Source of all values: a machine-learned model estimating the named method's output, not calculations or measurements. Some random noise has been added.

In ML-HSE06 hybrid DFT, the pair binding energy (positive = bound) for neutral pair from neutral constituents associated with C on Si's site next to Pt on Si's site in zinc-blende SiGe (F-43m, an ordered alloy) is 0.5 eV.
For the binding energy (positive if they attract) (between neutral defects) of the (Li_Zn + Sc_i) complex in zinc-blende ZnS, ML-HSE06 hybrid DFT yields 4.4 eV.
We report the ML-HSE06 hybrid DFT binding energy (positive if they attract) (between neutral defects) for S_{O}–Te_{O} in bromellite (BeO) as about 0.38 eV.
The interfacial work of separation (both surfaces relaxed, impurity retained by the one that binds it more strongly) that ML-r2SCAN meta-GGA assigns to the Fe(110)/B-terminated TiB₂(0001) junction incorporating C at 4.7 atoms per nm² (remark: not checked against measurements) is 4.4 J m-2.
The ML-r2SCAN meta-GGA data give the relaxed separation work for WO₃(001) coated with Co(0001), with C at 0.29 monolayer coverage at the boundary (remark: not checked against measurements) as 0.5 J m-2.
